In place of calculations or measurements, all entries below give a machine-learned model's estimate of what the named method would yield. Some random noise has been added.

With estimated HSE06, the binding energy (cost of moving the two defects far apart, all species neutral) for Ge (Fd-3m) containing C on a host lattice site and a single Ni interstitial as nearest neighbours is about 0.15 eV.
Our estimated HSE06 estimate of the pairing energy (isolated neutral defects minus neutral pair, positive if bound) for a complex of W substituting for Ge and Ni on a host lattice site at nearest-neighbour separation in Ge (Fd-3m) is 0.6 eV.
Property: interstitial-to-cluster binding energy; system: a single Ag interstitial trapped by the Al2V cluster in Ge (Fd-3m) (remark: all defects neutral); estimated HSE06 value: about 3.2 eV.
The predicted neutral-pair binding energy (positive when the pair is more stable than its separate neutral parts) for substitutional Na on the Si site as a nearest neighbour of Ga on the Ge sublattice in SiGe, ordered as zinc blende (the real alloy is random), using estimated HSE06, is 0.9 eV.
Turning to the vacancy-centred Bi2Mg2V cluster in Si (Fd-3m), the estimated HSE06 vacancy-dopant cluster binding energy (amount by which the neutral cluster lies below all its isolated neutral parts) amounts to 7.60 eV.
Checked the estimated HSE06 neutral-pair binding energy for Y occupying one Si site directly beside Bi substituting for Si in SiGe and got 1.5 eV.
For a system consisting of O substituting for Ge paired with the Cd_Ge substitutional defect at nearest-neighbour distance in Ge, the estimated HSE06 neutral-state binding energy is about 2.23 eV.
The short answer is that the estimated HSE06 interstitial trapping energy (energy before capture minus energy after, neutral charge states throughout) for interstitial Cu attached to a dopant-vacancy complex of composition B4V in Ge (Fd-3m) is about 2.6 eV.
Next is Au occupying one Si site and interstitial Pd on neighbouring sites in SiGe, where estimated HSE06 puts the neutral-pair binding energy (positive when the pair is more stable than its separate neutral parts) at about 1.6 eV.
Q: What is the estimated HSE06 pair binding strength (energy by which the neutral pair lies below its separate neutral constituents) for interstitial Ta paired with a single Ni interstitial at nearest-neighbour distance in Ge? A: 1.1 eV.
Modelling Ag substituting for Si directly beside an interstitial W atom in SiGe with estimated HSE06, one finds that the pair binding energy (energy of the isolated neutral defects minus that of the neutral pair) is 1.7 eV.
The trap binding energy (last interstitial only, all species neutral, positive if trapped) that estimated HSE06 assigns to a complex of one vacancy and three S on adjoining lattice sites in Si (Fd-3m) after capturing N at an interstitial site is about 1.7 eV.
The value we adopt for the estimated HSE06 binding energy of the nearest-neighbour configuration of Ta at an interstitial site and one vanadium atom in an interstitial position in silicon (remark: all defects neutral) is 0.70 eV.
In the case of interstitial Na held at a vacancy with one B on neighbouring lattice sites in Ge, the interstitial binding energy (relative to the existing neutral cluster and a distant neutral interstitial, positive if bound) from estimated HSE06 is about 2.4 eV.
If estimated HSE06 is used for a single Te2Zn2V defect in silicon, the resulting total complex binding energy (summed formation energies of the neutral constituents minus that of the neutral cluster) is 9.9 eV.
The estimated HSE06 prediction for the binding energy (drop in energy from two distant neutral defects to one neutral pair) of a substitutional Si atom and Zn on a host lattice site side by side in Ge (Fd-3m) is about 0.6 eV.
Here the defect-defect binding energy for a complex of the H_i defect and substitutional La at nearest-neighbour separation in germanium (remark: all defects neutral) is given by estimated HSE06 as 1.8 eV.
The estimated HSE06 value of the total binding energy (energy released on assembling the neutral cluster from isolated neutral defects) for a dopant-vacancy complex of composition Mg2V in Si is about 4.6 eV.
